ML estimates for real and hypothetical materials (not first-principles results)

Calculations on the (201̄) Zn₇Co₂TePtSe₈ surface (space group Cm, No. 8) with an ML model of the study of adsorption in HSE06+D4 (starting from r2SCAN+rVV10's structures) yield a sulfur adsorption energy E_ads at the HSE06-D4 level of -0.22 eV.
With an ML model of the study of adsorption in HSE06 (starting from r2SCAN's structures), we obtain for the (010) GdTa₃O₉ surface (space group P1̄, No. 2) a HSE06 adsorption energy of OH of 1.88 eV.
With ML-RPBE, we obtain for the (100) Ca₂SiNi₂P₃ surface (space group Ibam, No. 72) a ΔE_N (RPBE) of -0.16 eV.
Calculations on the (10-14) surface of Li4MgGa2 (space group R-3m) with an ML model of the study of adsorption in HSE06+D4 (starting from r2SCAN's structures) yield a hydrogen adsorption energy E_ads at the HSE06-D4 level of -0.41 eV.
With an ML model of the study of adsorption in HSE06 (starting from r2SCAN's structures), we obtain for the (101̄0) Y₅MnSb₃ surface (space group P6₃/mcm, No. 193) an E_ads(H) from HSE06 of -1.08 eV.
Calculations on the (100) CoRhPt surface (space group I4mm, No. 107) with an ML model of the study of adsorption in HSE06 (starting from r2SCAN's structures) yield a HSE06 adsorption energy of OH of 0.00 eV.
Calculations on the (0001) Sr₃Se₇B₂ surface (space group R3̄m, No. 166) with ML-RPBE yield a ΔE_H (RPBE) of 0.39 eV.
Calculations on the (010) BaTi₆O₁₁ surface (space group Cmc2₁, No. 36) with ML-r2SCAN yield a NH₃ adsorption energy (r2SCAN) of -1.21 eV.
With ML-RPBE, we obtain for the (010) TaPt₆Al₅ surface (space group Cmmm, No. 65) a ΔE_H (RPBE) of -0.12 eV.
Calculations on the (011̄4) La₅Pt₂Bi₃As₂ surface (space group P3̄m1, No. 164) with ML-RPBE yield a ΔE_Cl (RPBE) of -2.02 eV.
With ML-RPBE, we obtain for the (001) Ag₂MnSnTe₄ surface (space group I4̄2m, No. 121) a ΔE_H (RPBE) of 1.09 eV.
With ML-r2SCAN, we obtain for the (110) Ni₃As surface (space group I4̄, No. 82) a meta-GGA (r2SCAN) adsorption energy for *S of -1.15 eV.